Learned estimates of DFT results for possibly hypothetical materials (not calculations):

With ML-r²SCAN+rVV10, we obtain for Pd2PtBi2Sb (P63/mmc) a shear modulus of 27 GPa.
With ML-DFT-r2SCAN, we obtain for Li2Hf3Tl3Zn6Rh6 (P4/nmm) a shear modulus of 29 GPa.